Estimates, from a fitted model

For each compound: ML-estimated atomic volume [Å^3]; ML-estimated incompressibility [GPa]; ML-estimated Debye temperature θ_D [K]; ML-estimated Young's modulus E [GPa]
H1 Na1 S4 Si1 Sr2: 22.1 36.1 280 51
ScAlH3N3: 9.68 64 610 114
Al1 Ge1 P3: 18.47 81 450 133
C3H7NO6Sr: 10.09 23.1 330 30.7
K2Al6Sn3Te14: 33.1 19.6 160 29.0
Fe2 O12 Rb2 S3: 14.05 42.4 370 65
C16H8Br8GaTe4Se8: 20.3 11.4 150 14.5
Sr11AgSb10P2: 32.9 40.7 220 57
Ho2B5F21: 13.17 26.4 300 39.8
Ag1 Br3 K2: 31.5 19.6 160 22.9
Cr2 Eu1 O4: 11.70 147 450 173
Cs2NaCa6FeN6: 20.1 56 300 64
monoclinic As1 S6 Se3 Zn1 (C2/m): 25.2 16.9 190 25.0
Ba0.57Sr0.43WO4: 15.35 66 290 79
Al3 Bi1 Ni1 O7: 11.24 145 500 177
Co1 Cu2 O9 P4 Sr4: 13.84 83 390 114
Ba1 Be2 O6 Sb2: 15.05 51 300 71
H1 O12 Tb1 V4: 13.00 82 390 82
In1 O7 Rb3 Si2: 15.92 70 360 88
Li2H9C3SBrO7: 10.60 18.3 320 24.6
ordered Mg0.5Zn0.5SnAs2: 26.1 58 270 70
K2 O9 Sn1 Te3: 16.94 33.7 260 49.6
Br6 Ca1 Zr1: 32.8 12.9 150 20.0
B1 Be1 Er1 O4: 10.00 171 570 199